Machine-learning estimates, not calculations

ML-HSE06 predicts that Mg substituting for Ga next to a Se_O substitution in β-Ga2O3 (remark: shallow levels aren't counted) has a +1/-1 thermodynamic level below the CBM of 2.21 eV.
estimated HSE06 predicts that the Ta-on-Al substitution immediately neighbouring Na at an interstitial site in wurtzite AlN has a binding energy in the neutral charge state of 1.46 eV.
surrogate HSE06 predicts that one N atom in an interstitial position immediately neighbouring Mg occupying one Zr site in Hf0.5Zr0.5O2 in hafnia's polar orthorhombic form, with Hf and Zr in alternate (001) planes (remark: shallow levels aren't counted) has a thermodynamic charge transition level (-1/-3) from the valence band of 3.09 eV.
surrogate r2SCAN predicts that Zr_Ca–V_Ca pair, q = -2 in CaF2 (fluorite-type) has a migration enthalpy of 2.36 eV.